{"compound": "Hf36.2Al4O22.7N37.1 glass", "method": "ML-r2SCAN with HSE06's shift", "remark": "a learned potential made the glass; this method failed a lab check", "predicted Tauc optical gap [eV]": 3.09}
{"compound": "SbTeSe glass (atomic ratio Sb:Te:Se = 4:52:44)", "method": "ML-r2SCAN with HSE06's shift", "remark": "a learned potential made the glass; this method failed a lab check", "predicted Tauc optical gap [eV]": 0.65}
{"compound": "amorphous Mg47Cr28Zr14Ti11 oxide", "method": "ML-r2SCAN with HSE06's shift", "remark": "a learned potential made the glass; this method failed a lab check", "predicted Tauc optical gap [eV]": 3.89}
{"compound": "Si22.5Ge6.8Al4.8O65.9 glass", "method": "ML-r2SCAN with HSE06's shift", "remark": "a learned potential made the glass; this method failed a lab check", "predicted Tauc optical gap [eV]": 5.79}
{"compound": "amorphous Al49Zr44Si7 oxide", "method": "ML-r2SCAN with HSE06's shift", "remark": "a learned potential made the glass; this method failed a lab check", "predicted Tauc optical gap [eV]": 5.43}
{"compound": "GeSbSe glass (atomic ratio Ge:Sb:Se = 23:33:44)", "method": "ML-r2SCAN with HSE06's shift", "remark": "a learned potential made the glass; this method failed a lab check", "predicted Tauc optical gap [eV]": 0.69}
{"compound": "GeP glass (atomic ratio Ge:P = 79:21)", "method": "ML-r2SCAN with HSE06's shift", "remark": "a learned potential made the glass; this method failed a lab check", "predicted Tauc optical gap [eV]": 0.53}
{"compound": "amorphous Te52Zr21Ta17Ti10 oxide", "method": "ML-r2SCAN with HSE06's shift", "remark": "a learned potential made the glass; this method failed a lab check", "predicted Tauc optical gap [eV]": 3.81}
{"compound": "amorphous Sc50Si50 oxide", "method": "ML-r2SCAN with HSE06's shift", "remark": "a learned potential made the glass; this method failed a lab check", "predicted Tauc optical gap [eV]": 5.94}
{"compound": "melt-quenched amorphous CaO/P2O5-doped SiO2 (10.7 mol% CaO and 7 mol% P2O5)", "method": "ML-r2SCAN with HSE06's shift", "remark": "a learned potential made the glass; this method failed a lab check", "predicted Tauc optical gap [eV]": 7.33}
{"compound": "SiTe glass (atomic ratio Si:Te = 7:93)", "method": "ML-r2SCAN with HSE06's shift", "remark": "a learned potential made the glass; this method failed a lab check", "predicted Tauc optical gap [eV]": 0.56}
{"compound": "B44.6O32.1N23.2 glass", "method": "ML-r2SCAN with HSE06's shift", "remark": "a learned potential made the glass; this method failed a lab check", "predicted Tauc optical gap [eV]": 5.28}
{"compound": "Si19.7Al10.9Zr4.6O64.9 glass", "method": "ML-r2SCAN with HSE06's shift", "remark": "a learned potential made the glass; this method failed a lab check", "predicted Tauc optical gap [eV]": 5.79}
{"compound": "Al28.5Hf7.7La2.3O61.5 glass", "method": "ML-r2SCAN with HSE06's shift", "remark": "a learned potential made the glass; this method failed a lab check", "predicted Tauc optical gap [eV]": 6.07}
{"compound": "Hf16.7Sn16.7O66.7 glass", "method": "ML-r2SCAN with HSE06's shift", "remark": "a learned potential made the glass; this method failed a lab check", "predicted Tauc optical gap [eV]": 3.63}
{"compound": "Al27.9Nb4.8Ti4.5O62.8 glass", "method": "ML-r2SCAN with HSE06's shift", "remark": "a learned potential made the glass; this method failed a lab check", "predicted Tauc optical gap [eV]": 4.32}
{"compound": "amorphous Hf77Nb23 oxide", "method": "ML-r2SCAN with HSE06's shift", "remark": "a learned potential made the glass; this method failed a lab check", "predicted Tauc optical gap [eV]": 4.37}
{"compound": "GaAgSbTe glass (atomic ratio Ga:Ag:Sb:Te = 56:15:16:13)", "method": "ML-r2SCAN with HSE06's shift", "remark": "a learned potential made the glass; this method failed a lab check", "predicted Tauc optical gap [eV]": 0.44}
{"compound": "amorphous P5Zr40S55", "method": "ML-r2SCAN with HSE06's shift", "remark": "a learned potential made the glass; this method failed a lab check", "predicted Tauc optical gap [eV]": 2.63}
{"compound": "amorphous Si84Zr11La5 oxide", "method": "ML-r2SCAN with HSE06's shift", "remark": "a learned potential made the glass; this method failed a lab check", "predicted Tauc optical gap [eV]": 6.14}
{"compound": "W23.1Sn4Ca1.4O57.2N14.3 glass", "method": "ML-r2SCAN with HSE06's shift", "remark": "a learned potential made the glass; this method failed a lab check", "predicted Tauc optical gap [eV]": 3.40}
{"compound": "GaGeSiTe glass (atomic ratio Ga:Ge:Si:Te = 14:26:13:47)", "method": "ML-r2SCAN with HSE06's shift", "remark": "a learned potential made the glass; this method failed a lab check", "predicted Tauc optical gap [eV]": 0.71}
{"compound": "GeSiAs glass (atomic ratio Ge:Si:As = 57:26:17)", "method": "ML-r2SCAN with HSE06's shift", "remark": "a learned potential made the glass; this method failed a lab check", "predicted Tauc optical gap [eV]": 0.80}
{"compound": "Al13Si11.8Sr8Zr5.3O61.8 glass", "method": "ML-r2SCAN with HSE06's shift", "remark": "a learned potential made the glass; this method failed a lab check", "predicted Tauc optical gap [eV]": 5.82}